Estimates, from a fitted model

Columns: ML-estimated band gap E_g [eV]; ML-estimated static permittivity
Ba2Mg2Ga12O22, 4.78 10.2
BiOBr0.38I0.62, 1.83 38.9
NaTe, 1.14 11.5
Rb6Sm2CdAs4Se17, 1.74 11.0
HoVS4, 1.51 12.3
RbDy(TeO3)2, 3.53 11.3
Ba2NiSe4, 0.47 15.0
Ca3In2P4, 1.48 16.5
Mg1.07Fe0.0388Ga1.9012O4, 4.67 9.4
RbHfCuTe3, 0.51 27.4
NaSnAsS5, 2.18 12.9
Mo0.95Ge0.05Te2, 0.83 17.9
AgBiCl4, 2.96 19.9
O0.05Se0.95, 1.89 10.9
Li1.2Ag0.8ZnGeSe4, 1.95 9.4
Zn0.85Cu0.15Sb, 0.60 17.3